Estimates from a network trained on simulations for possibly hypothetical materials (not first-principles results).

Calculations on Ge9H11FN6O2 [P-1] with ML-r2SCAN+rVV10 yield a predicted VBM–CBM gap of 2.78 eV.
With ML-RPBE, we obtain for the (001) surface of CuSe [Cmcm] a RPBE-calculated hydrogen adsorption energy ΔE_H* of 0.09 eV.
With ML-r2SCAN, we obtain for ErPt3 in contact with AlGaAs2(110) a γ_int of 0.36 J/m2.
Calculations on ErAu on GaAs(001) with ML-r2SCAN yield a γ_int of -0.29 J/m2.
With ML-r2SCAN, we obtain for InLa3Po6 [Cmc2_1] (remark: without LO-TO splitting) a maximum zone-center phonon frequency (no LO-TO splitting) of 153 cm⁻¹.
Calculations on ordered Sn0.5Si0.5Se2 [P-42c] with ML-r2SCAN+rVV10 (remark: without LO-TO splitting) yield a maximum zone-center phonon frequency (no LO-TO splitting) of 456 cm⁻¹.
With ML-r2SCAN+rVV10, we obtain for MgKSb [P4/nmm] (T = 300 K) a κ_lat without phonon-isotope scattering of 4.1 W/(m·K).
With ML-HSE06, we obtain for the (100) surface of Y2SnTe4 [C2/m] (from the bulk band edges) an ionization potential of 4.59 eV.
With ML-r2SCAN, we obtain for the (221) face of Sn3Np [Pm-3m] a surface formation energy of 0.69 J/m2.
With ML-r2SCAN, we obtain for the (10-2) face of La2As3PN6O4 [P2_1/c] an ionization potential of 5.46 eV.
With ML-r2SCAN+rVV10, we obtain for Rh(111) on N-terminated Ta2N(11−21) (remark: this method failed a lab check) a work of separation W_sep of 3.44 J/m2.
With ML-r2SCAN, we obtain for the (100) surface of AgCdSCl [P4/mmm] a surface formation energy of 0.28 J/m2.